# ML estimates for known or invented materials (not calculations)

With ML-r2SCAN, we obtain for ordered Hg₀.₅Cd₀.₅S in Pmc2₁ (remark: without LO-TO splitting) a highest-frequency Γ mode without LO–TO splitting of 295 cm-1.

Calculations on Nb₈SrO₁₄ in Pbam with ML-r2SCAN (remark: without LO-TO splitting) yield a highest-frequency Γ mode without LO–TO splitting of 760 cm-1.

Calculations on Sc₂Ho₉SbS₁₅ in P4mm with ML-r2SCAN+rVV10 (remark: without LO-TO splitting) yield a highest-frequency Γ mode without LO–TO splitting of 357 cm-1.

Calculations on Hg₃CsTeOF₇ in P1 with ML-r2SCAN (remark: without LO-TO splitting) yield a highest-frequency Γ mode without LO–TO splitting of 727 cm-1.

With ML-PBE0, we obtain for Bi₂Ba₃O₆ in P1̄ (remark: without LO-TO splitting) a highest-frequency Γ mode without LO–TO splitting of 641 cm-1.

With ML-r2SCAN+rVV10, we obtain for ZnMg₃TeSe₃ in P3m1 (remark: without LO-TO splitting) a highest-frequency Γ mode without LO–TO splitting of 311 cm-1.

With ML-r2SCAN, we obtain for GaEu₂O₃F in P4/nmm (remark: without LO-TO splitting) a highest-frequency Γ mode without LO–TO splitting of 629 cm-1.

Calculations on Tl4SiAg2GeS7 in P21/c with ML-r2SCAN (remark: without LO-TO splitting) yield a highest-frequency Γ mode without LO–TO splitting of 496 cm-1.

Calculations on CuGaZn₂La₆K₂O₁₈ in P1̄ with ML-r2SCAN (remark: without LO-TO splitting) yield a highest-frequency Γ mode without LO–TO splitting of 759 cm-1.

Calculations on Ir₂Rh₄Pt₃Ni₃O₁₈ in P3 with ML-r2SCAN+U (remark: without LO-TO splitting) yield a highest-frequency Γ mode without LO–TO splitting of 669 cm-1.

Calculations on BaAl2O4 in P63 with ML-r2SCAN (remark: without LO-TO splitting) yield a highest-frequency Γ mode without LO–TO splitting of 937 cm-1.

Calculations on CrO₃ (chromium trioxide) in Pmc2₁ with ML-r2SCAN (remark: without LO-TO splitting) yield a highest-frequency Γ mode without LO–TO splitting of 1095 cm-1.

Calculations on TcY₆O₁₂ in R3̄ with ML-r2SCAN (remark: without LO-TO splitting) yield a highest-frequency Γ mode without LO–TO splitting of 736 cm-1.

With ML-HSEsol, we obtain for CaNaBrCl₄ in Pnma (remark: without LO-TO splitting) a highest-frequency Γ mode without LO–TO splitting of 303 cm-1.

With ML-r2SCAN, we obtain for WThLi₂N₄ in Pc (remark: without LO-TO splitting) a highest-frequency Γ mode without LO–TO splitting of 913 cm-1.

Calculations on InSr₃N₃ in P6₃/m with ML-r2SCAN (remark: without LO-TO splitting) yield a highest-frequency Γ mode without LO–TO splitting of 537 cm-1.

Calculations on K₂Cd₂Cr₃O₁₂ in P2₁3 with ML-HSE06 (remark: without LO-TO splitting) yield a highest-frequency Γ mode without LO–TO splitting of 1024 cm-1.

Calculations on FeZnBiLaO₆ in C2 with ML-r2SCAN+U (remark: without LO-TO splitting) yield a highest-frequency Γ mode without LO–TO splitting of 598 cm-1.

With ML-r2SCAN, we obtain for Ca₁₁C₂N₁₀ in P4₂/mnm (remark: without LO-TO splitting) a highest-frequency Γ mode without LO–TO splitting of 2110 cm-1.

With ML-r2SCAN+rVV10, we obtain for B₈H₄O₄Sn in C2 (remark: without LO-TO splitting) a highest-frequency Γ mode without LO–TO splitting of 2917 cm-1.

Calculations on V₂ZrLi₂KF₁₁ in Pnna with ML-r2SCAN+U (remark: without LO-TO splitting) yield a highest-frequency Γ mode without LO–TO splitting of 603 cm-1.

With ML-HSEsol, we obtain for C₃In₂O₉ in C2/c (remark: without LO-TO splitting) a highest-frequency Γ mode without LO–TO splitting of 1658 cm-1.

Calculations on Sr2InAlO5 in Cmc21 with ML-r2SCAN (remark: without LO-TO splitting) yield a highest-frequency Γ mode without LO–TO splitting of 773 cm-1.

With ML-r2SCAN+rVV10, we obtain for Zn20Te3Se16S in C2/c (remark: without LO-TO splitting) a highest-frequency Γ mode without LO–TO splitting of 275 cm-1.